Predictions of a model fitted to DFT for real and hypothetical materials (not calculations)

[ML-r2SCAN+rVV10 with HSE06 band edges] L10 MnPt (110) on a cubic CdF₂ (111) substrate (remark: this method failed a lab check): n-type SBH = 0.49 eV
[ML-r2SCAN+rVV10 with HSE06 band edges] cubic LaSe (100) on a rhombohedral InBO₃ (10-11) substrate (remark: this method failed a lab check): n-type SBH = 0.48 eV
[ML-r2SCAN+rVV10 with HSE06 band edges] fcc Al (111) on an orthorhombic CaB₂O₄ (101) substrate (remark: this method failed a lab check): n-type SBH = 2.16 eV
[ML-r2SCAN+rVV10 with HSE06 band edges] fcc Ag (111) on an orthorhombic Zr₃N₄ (100) substrate (remark: this method failed a lab check): n-type SBH = 0.24 eV
[ML-r2SCAN+rVV10 with HSE06 band edges] cubic LaMg (110) on a trigonal GaAsO₄ (0001) substrate (remark: this method failed a lab check): n-type SBH = 0.23 eV
[ML-r2SCAN+rVV10 with HSE06 band edges] Pm-3n V3Sn(111) on P63mc InN(11-20) (remark: this method failed a lab check): n-type SBH = -0.86 eV
[ML-r2SCAN+rVV10 with HSE06 band edges] hexagonal Ti₂AlC (0001) on a trigonal CaZn₂As₂ (0001) substrate (remark: this method failed a lab check): n-type SBH = 0.45 eV
[ML-r2SCAN+rVV10 with HSE06 band edges] P63/mmc Cd(0001) on I41/a CaWO4(001), fit 2 (remark: this method failed a lab check): n-type SBH = 0.68 eV
[ML-r2SCAN+rVV10 with HSE06 band edges] cubic RuAl (110) on an orthorhombic Ba₂ZnSb₂ (010) substrate (remark: this method failed a lab check): n-type SBH = 0.10 eV
[ML-r2SCAN+rVV10 with HSE06 band edges] orthorhombic RuB₂ (001) on a tetragonal InGaAs₂ (001) [zincblende (100)] substrate (remark: this method failed a lab check): n-type SBH = 0.08 eV
[ML-r2SCAN+rVV10 with HSE06 band edges] hexagonal Mg (0001) on a perovskite GdScO₃ (100) substrate (remark: this method failed a lab check; 4f levels left out): n-type SBH = 1.84 eV
[ML-r2SCAN+rVV10 with HSE06 band edges] P63/mcm Hf5Al3N(10-10) on F-43m GaP(100) (remark: this method failed a lab check): n-type SBH = 1.29 eV